Estimates, from a fitted model

# ML-estimated room-temperature thermal conductivity [W/(cm K)]; ML-estimated formation enthalpy per atom [eV/atom]; ML-estimated volume per atom V₀ [Å^3]; ML-estimated temperature of fusion [K]; ML-estimated highest Raman-active frequency [cm-1]
BaBe2As2: 0.042 -0.74 20 1829 510
Hg3S4O15: 0.020 -1.23 12.7 752 1200
TmSbPt: 0.030 -1.27 23 2011 170
SrH2O2: 0.08 -2.01 12.0 1016 3900
CuCr1.66Sn0.34S4: 0.018 -0.76 17.6 1394 390
LiTlO2: 0.039 -1.30 12.1 1287 540
Mg0.25Ba0.75Cu2Sb2: 0.15 -0.47 23 1197 210
V3FeS6: 0.027 -1.01 16.2 1438 410